Predictions of a model fitted to DFT for possibly hypothetical materials (not first-principles results):

amorphous As11Sb4Se61Te24 by ML-r2SCAN+D3 (remark: a learned potential made the glass) -> predicted bandgap without tail states 1.19 eV
C32H28N6NiO4 [P-1] by ML-r2SCAN -> r2SCAN electronic dielectric constant 3.11
Na3 Pt6 S13 Zr2 [#14] by ML-r2SCAN -> G-modulus 19.6 GPa
Cu4Be10AgGa5S20 [I-4] by ML-HSE06 -> predicted E_g 3.34 eV
Mo2Ni3 [I4/mmm], (001) surface by ML-r2SCAN -> energy of adsorption of OOH (r²SCAN meta-GGA) 2.81 eV
Ag1 Cu4 S12 Sc4 Ti2 [#166] by ML-r2SCAN -> formation energy -1.39 eV per atom
NaHg2InSe4 [I-42m] by ML-HSE06+D3 -> predicted E_g 1.00 eV
C40H28MnN2O6 [#2] by ML-r2SCAN+rVV10 -> electron band mass 5.7 m_0
interface of Sr0.5Pb0.5Zr0.75Hf0.25O3 with LaScO3 grown on KNbO3(001) by an ML model of a dielectric-dependent hybrid+SOC (remark: this method failed a lab check) -> barrier height for holes going from Sr0.5Pb0.5Zr0.75Hf0.25O3 to LaScO3 0.79 eV
chromium(III) chloride [#148], at a temperature of 300 K by ML-r2SCAN+U+rVV10 -> isotopically pure lattice thermal conductivity 7.5 W m⁻¹ K⁻¹
Ni0.93H0.07 glass (density 2.519 g/cm³) by ML-r2SCAN+rVV10 (remark: a learned potential made the glass) -> energy of formation 0.27 eV per atom
MgAs2O6 [C2/c], (110) surface by ML-r2SCAN -> E_vac − E_VBM 8.21 eV
Ca1 N12 Ta11 (10-10) surface [#155] by ML-r2SCAN -> γ_surf 2.58 J/m²
PoSbS [P21/c], S vacancy by ML-r2SCAN with HSE06 band edges (remark: further charges may be stable) -> (0/-1) defect level above the top of the valence band 0.33 eV
HfS3(001) covered by TaIrTe4(001) by ML-r2SCAN+rVV10 (remark: this method failed a lab check) -> W_sep 0.27 J/m²
lanthanum tellurium aluminum oxynitride glass (La0.56Te0.38Al0.06O1.495N0.13) by an ML model of a learned potential -> density ρ 5.41 g/cm3
N2 Na1 Sc1 (10-14) surface [#166] by ML-RPBE -> energy of nitrogen adsorption with the revised Perdew–Burke–Ernzerhof (RPBE) functional 0.95 eV
Bi1 O4 Tl1 [#109] by ML-PBEsol -> electron-phonon resistivity at 300 K 57 μΩ·cm
Ag2 Al9 Ga6 Ge3 Pd1 [#146] by ML-r2SCAN -> Drude plasma energy ħΩ_p 4.34 eV
TaC(100)/ML HfS2 junction by ML-r2SCAN+rVV10 with HSE06 band edges (remark: this method failed a lab check) -> barrier height Φ_Bn 0.25 eV
Cr3Si/AlAs(001) interface by ML-r2SCAN -> areal energy density of the interface 2.22 J/m²
Be6 C2 O3 (21-31) surface [#167], from the bulk band edges by ML-r2SCAN -> E_vac − E_VBM 4.34 eV
ScPd2Ga on Si(111) by ML-r2SCAN -> areal energy density of the interface 0.19 J/m²
CuZn(110) in contact with Sr-terminated cubic perovskite-type SrVO3(001) by ML-r2SCAN+rVV10 (remark: this method failed a lab check) -> W_sep 0.97 J/m²